Properties predicted by machine learning for possibly hypothetical materials (not calculations)

Formula & Symmetry & Case & Functional & Ionization potential [eV] \\
\hline
orthorhombic Fe$_4$InAl$_3$O$_{12}$ (101) & #47 & - & ML-r²SCAN+rVV10 & 5.98 \\
monoclinic CuSc$_3$GeS$_7$ (001) & #5 & - & ML-r2SCAN meta-GGA & 5.83 \\
monoclinic Cu$_3$SbS$_3$ (010) & - & - & ML-r²SCAN+rVV10 & 5.17 \\
Na3Y3GaP6O22 & P-1 & (-113) surface & ML-r2SCAN meta-GGA & 5.65 \\
trigonal ZnMgTe$_2$Si$_6$ (0001) & #163 & - & ML-r²SCAN+rVV10 & 4.67 \\
monoclinic RuAgRbCl$_6$ (11$\bar{1}$) & #5 & - & ML-r2SCAN meta-GGA & 6.12 \\
orthorhombic Sr$_2$SiS$_4$ (121) & #62 & - & ML-r²SCAN+rVV10 & 5.21 \\
trigonal ZnSr$_2$H$_6$ (0001) & #164 & - & ML-r2SCAN meta-GGA & 3.63 \\